Q: What does ML-r²SCAN give for hexagonal Cd3BN3 in P6_3/m, No. 176?
A: The hole mass is 0.99 m_0.

Task: estimate the ML-r²SCAN result for monoclinic ordered KLiPTe3 in C2/m, No. 12.
Answer: hole mass 0.86 m_0

Task: estimate the ML-r²SCAN result for monoclinic ordered K3.5Rb0.5Sc4Si7PdO24 in C2/c, No. 15.
Answer: hole mass 12.3 m_0

Q: What does ML-r2SCAN, averaged at 300 K, over all directions give for monoclinic BaRaZrO4 in P2, No. 3?
A: The average effective mass of holes is 2.65 m_0.

Q: What does ML-r2SCAN+rVV10 give for ZnInAlSe4 in I-4?
A: The hole mass is 0.90 m_0.

Task: estimate the ML-r²SCAN result for K4LuNp3O12 in Im-3m.
Answer: hole mass 15.6 m_0

Task: estimate the ML-r²SCAN result for rhombohedral Cs2BaI4 in R-3, No. 148.
Answer: hole mass 4.6 m_0

Q: What does ML-r2SCAN+rVV10 give for orthorhombic AgIn2I3 in Pnma, No. 62?
A: The hole mass is 0.90 m_0.

Task: estimate the ML-r2SCAN+rVV10 result for YUGa2Te6 in P4.
Answer: hole mass 2.82 m_0

Task: estimate the ML-r2SCAN+rVV10 result for rhombohedral ordered Cs8P2Se0.5S0.5 in R-3, No. 148.
Answer: hole mass 4.3 m_0

Q: What does ML-r2SCAN+U give for monoclinic NbVGe4S6O6 in C2/m, No. 12?
A: The hole mass is 9.3 m_0.

Task: estimate the ML-r2SCAN+rVV10 result for Gd(C2O4)Cl·3H2O in P21/c.
Answer: hole mass 10.2 m_0